Predictions of a model fitted to DFT for materials that may not exist.

| crystal | theory | remark | interface separation energy [J m-2] |
|---|---|---|---|
| cubic FeCo(110) on top of tetragonal KAgO(110) | ML-r2SCAN+rVV10 | this method failed a lab check | 1.13 |
| cubic La$_2$Zr$_2$O$_7$(110) on top of tetragonal NiF$_2$(100) | ML-r2SCAN+rVV10 | this method failed a lab check | 0.83 |
| orthorhombic NdScO$_3$(101) on top of cubic AlAs(100), fit 2 | ML-r2SCAN+rVV10 | this method failed a lab check | 1.91 |
| P63/mmc Sr(10-11) on P63/mcm Sc5Ge3(10-10), fit 3 | ML-r2SCAN+rVV10 | this method failed a lab check | 1.52 |
| Im-3m Cs(110) on Cmc21 Mg2PN3(100) | ML-r2SCAN+rVV10 | this method failed a lab check | 0.29 |
| F-43m GaSb(110) on P-1 In4Sn3O12(100) | ML-r2SCAN+rVV10 | this method failed a lab check | 1.07 |
| Pm-3m Sr3SnO(110) on F-43m SiGe(110), fit 2 | ML-r2SCAN+rVV10 | this method failed a lab check | 1.32 |
| orthorhombic Mo$_2$C(010) on top of monoclinic HfO$_2$(10$\bar{1}$) | ML-r2SCAN+rVV10 | this method failed a lab check | 2.39 |
| cubic Ni(100) on top of orthorhombic Ca$_3$Ti$_2$O$_7$(110), fit 2 | ML-r2SCAN+rVV10 | this method failed a lab check | 1.56 |
| cubic CsBr(100) on top of tetragonal GdVO$_4$(110) | ML-r2SCAN+rVV10 | this method failed a lab check | 0.46 |
| I4/mcm Ba3SiO5(110) on I41/amd TiO2(112) | ML-r2SCAN+rVV10 | this method failed a lab check | 1.61 |
| cubic HfO$_2$(110) on top of orthorhombic NaMgF$_3$(101) | ML-r2SCAN+rVV10 | this method failed a lab check | 1.45 |
| F-43m BAs(110) on P6422 TaSn2(0001) | ML-r2SCAN+rVV10 | this method failed a lab check | 1.75 |
| cubic SrS(100) on top of hexagonal LaSeF(10$\bar{1}$0) | ML-r2SCAN+rVV10 | this method failed a lab check | 0.53 |
| cubic Pt(111) on top of tetragonal K$_2$HgO$_2$(101) | ML-r2SCAN+rVV10 | this method failed a lab check | 0.68 |
| Im-3m Na(110) on P4/nmm Ba2OTe(001) | ML-r2SCAN+rVV10 | this method failed a lab check | 0.27 |
| orthorhombic V$_6$Si$_5$(011) on top of orthorhombic Ag$_2$BaSnS$_4$(100) | ML-r2SCAN+rVV10 | this method failed a lab check | 1.77 |
| cubic NaBr(100) on top of SiO$_2$(101) (P4$_1$2$_1$2), fit 3 | ML-r2SCAN+rVV10 | this method failed a lab check | 1.04 |
| orthorhombic LaGaO$_3$(001) on top of cubic Al(111) | ML-r2SCAN+rVV10 | this method failed a lab check | 1.73 |
| hexagonal Ru(0001) on top of hexagonal LiPd(10$\bar{1}$0), fit 2 | ML-r2SCAN+rVV10 | this method failed a lab check | 3.70 |
| hexagonal La(0001) on top of orthorhombic GdGaO$_3$(110) | ML-r2SCAN+rVV10 | this method failed a lab check | 2.58 |
| orthorhombic Cu$_2$ZnSiS$_4$(010) on top of cubic ZnGa$_2$O$_4$(110) | ML-r2SCAN+rVV10 | this method failed a lab check | 0.76 |
| cubic VN(100) on top of rhombohedral SbI$_3$(10$\bar{1}$1) | ML-r2SCAN+rVV10 | this method failed a lab check | 0.50 |
| TaTe2 (20-1)/LiCoO2 (0001) stack | ML-r2SCAN+rVV10 | this method failed a lab check | 0.64 |